Machine-learning estimates, not calculations

[estimated r2SCAN] 4H-silicon carbide, diffusion of the Co(Si)-V(Si) complex, q = +1: migration barrier = 5.12 eV
[estimated r2SCAN] wurtzite beryllia, diffusion of the Sc(Be)-V(Be) complex, q = -1: migration barrier = 2.29 eV